Machine-learning estimates for materials that may not exist (not calculations).

- HoHAs4O12 in P21/c: ML-DFT (r2SCAN) effective mass of electrons 0.49 m0
- Pa₂N₃H in C2/m, antisite hydrogen on the nitrogen sublattice (HN): ML-DD-RSH-CAM (remark: further charges may be stable) ε(0/-1) − Ev 2.61 eV
- In₇AlP₈ in P3, Alᵢ diffusion, ion charge: 3, path: the easiest: ML-HSE06 on a learned potential's paths E_mig 1.37 eV
- melt-quenched amorphous Sn–Se (45 at.% Sn and 55 at.% Se): ML-DFT (r2SCAN) (remark: a learned potential made the glass) static dielectric constant 29.1
- Ca₂Sn₃Se₅S₃ in P2₁3, (100) surface: ML-r²SCAN+rVV10 specific surface energy 0.41 J/m²
- Os(0001) on CaMoO4(001) (scheelite structure): ML-r²SCAN+rVV10 (remark: this method failed a lab check) interfacial work of separation 1.00 J/m²
- CsK₃As₂O₅ in Cm: ML-hybrid DFT (HSE06) high-frequency dielectric constant ε∞ 2.69
- Cs₈TaPa₇O₂₄ in Pm3̄m: ML-DFT (r2SCAN) incompressibility 140 GPa